# Predictions of a model fitted to DFT for possibly hypothetical materials (not simulated directly)

compound  space group  theory  Δn at 589 nm
triclinic Ni(HF)2(AsF6)2  #2  ML-r2SCAN+rVV10 shifted to the HSE06 gap  0.0239
Cs2BaP4O12  I-4  ML-r2SCAN shifted to the HSE06 gap  0.0125
tetragonal SrTeMo2O8  #119  ML-r2SCAN shifted to the HSE06 gap  0.177
monoclinic Ba2(CN2)Cl2  #12  ML-r2SCAN+rVV10 shifted to the HSE06 gap  0.243
orthorhombic Sr2B5O9I  #34  ML-r2SCAN shifted to the HSE06 gap  0.038
tetragonal Gd2O2BrCl  #117  ML-r2SCAN+rVV10 shifted to the HSE06 gap  0.053
triclinic Zn(HF)2(AsF6)2  #2  ML-r2SCAN+rVV10 shifted to the HSE06 gap  0.0219
CaMoS3(SeS3)  P-1  ML-r2SCAN shifted to the HSE06 gap  0.69
monoclinic Na3In2HPd3F18  #14  ML-r2SCAN shifted to the HSE06 gap  0.154
monoclinic C4H6CuO6  #14  ML-r2SCAN+rVV10 shifted to the HSE06 gap  0.129
trigonal La2SeSF2  #164  ML-r2SCAN shifted to the HSE06 gap  0.049
AgAl2OsO6  R3  ML-r2SCAN shifted to the HSE06 gap  0.27
monoclinic C7H6ClN5Zn  #9  ML-r2SCAN+rVV10 shifted to the HSE06 gap  0.222
orthorhombic KCuZrSe3  #63  ML-r2SCAN shifted to the HSE06 gap  0.86
rhombohedral Sr7Al3Co3PdO18  #148  ML-r2SCAN shifted to the HSE06 gap  0.144
tetragonal CuZn2InS4  #121  ML-r2SCAN shifted to the HSE06 gap  0.043